# Machine-learning estimates for real and hypothetical materials (not calculations)

BiCd2Sn5 (space group I4/mcm, tetragonal) by ML-r2SCAN => Young's modulus E 23.4 GPa